These calculated values have been blurred a little, so none is exact.

With exchange and correlation described by approximate r2SCAN meta-GGA, the vacancy formation energy for migration of the Sn_Rh–v_Rh pair in rhodium metal (Rh) is 2.1 eV.
For the vacancy formation energy for migration of the Cu_Ir–v_Ir pair in iridium (Ir), the approximate r2SCAN meta-GGA value is 1.67 eV.
For Mg migration by the vacancy mechanism in Al (Fm-3m, fcc, on Al's site, paired with a vacancy of Al), approximate r2SCAN meta-GGA gives the vacancy formation energy as about 0.32 eV.
Here the vacancy formation energy for Ge migration by the vacancy mechanism in Au (Fm-3m, fcc, on Au's site, paired with a vacancy of Au) is given by approximate r2SCAN meta-GGA as 0.18 eV.
Q: What is the approximate r2SCAN meta-GGA vacancy formation energy for vanadium migration by the vacancy mechanism in Ni (Fm-3m, fcc, on Ni's site, paired with a vacancy of Ni)? A: 1.75 eV.
Within the approximate r2SCAN meta-GGA approximation, the vacancy formation energy for vacancy-mediated vanadium diffusion on the Mo sublattice in molybdenum (Mo) takes the value 3.0 eV.
We report the approximate r2SCAN meta-GGA vacancy formation energy for migration of the Ru_Mo–v_Mo pair in molybdenum (Mo) as about 3.43 eV.
Within approximate r2SCAN meta-GGA, the vacancy formation energy for migration of the Mg_Mo–v_Mo pair in molybdenum (Mo) comes to about 2.83 eV.
If approximate r2SCAN meta-GGA is used for migration of the Nb_Ta–v_Ta pair in bcc tantalum metal (No. 229), the resulting vacancy formation energy is about 3.40 eV.
Note that the approximate r2SCAN meta-GGA vacancy formation energy for In migration by the vacancy mechanism in Ru (P63/mmc, hcp, on Ru's site, paired with a vacancy of Ru) is 2.9 eV.
[approximate r2SCAN meta-GGA] The vacancy formation energy for migration of the In_Ti–v_Ti pair in hcp titanium (No. 194) is about 2.5 eV.
For migration of the Mn_Ti–v_Ti pair in hcp titanium (No. 194), approximate r2SCAN meta-GGA gives the vacancy formation energy as about 2.14 eV.
